Machine-learning estimates, not calculations

| compound | space group | case | theory | remark | result |
|---|---|---|---|---|---|
| c-diindium trioxide | - | F_O-S_O | ML-hybrid DFT (HSE06) | shallow levels aren't counted | E(5+/3+) - E_VBM 0.53 eV |
| 4H-SiC | P63mc | Se on C's site next to interstitial Na | ML-hybrid DFT (HSE06) | shallow levels aren't counted | E(3+/2+) - E_VBM 1.9 eV |
| B4 zinc monoxide | - | Li_Zn-Cr_i | estimated hybrid DFT (HSE06) | shallow levels aren't counted | E(2+/+) - E_VBM 1.17 eV |
| hexagonal gallium mononitride | - | Zr_Ga-Cu_i | ML-hybrid DFT (HSE06) | shallow levels aren't counted | E(2+/0) - E_VBM 2.5 eV |
| diamond cubic Si | Fd-3m | Pd on Si's site next to interstitial F | surrogate hybrid DFT (HSE06) | shallow levels aren't counted | E(0/-) - E_VBM 0.87 eV |
| cubic diamond (carbon) | - | P_C-H_i | estimated hybrid DFT (HSE06) | shallow levels aren't counted | E(+/0) - E_VBM 2.22 eV |
| alpha-quartz silicon(IV) oxide | - | C_i-O_i | surrogate hybrid DFT (HSE06) | shallow levels aren't counted | E(2-/4-) - E_VBM 7.2 eV |
| zinc-blende GaAs | F-43m | N on As's site next to Nb on Ga's site | ML-predicted hybrid DFT (HSE06) | shallow levels aren't counted | E(2+/+) - E_VBM 0.13 eV |
| InGaZnO4 | P2/m | Ta on In's site next to interstitial Fe, an ordered alloy | ML-estimated hybrid DFT (HSE06) | shallow levels aren't counted | E(3+/2+) - E_VBM 2.02 eV |
| hafnon (hafnium(IV) silicate) | - | Al_Hf-K_Hf | ML-estimated hybrid DFT (HSE06) | shallow levels aren't counted | E(2+/+) - E_VBM 0.06 eV |
| beta-Si3N4 | P63/m | P on N's site next to interstitial O | estimated hybrid DFT (HSE06) | shallow levels aren't counted | E(0/2-) - E_VBM 3.22 eV |
| zinc-blende gallium(III) antimonide | - | N_Sb-Cu_i | ML-hybrid DFT (HSE06) | shallow levels aren't counted | E(+/0) - E_VBM 0.59 eV |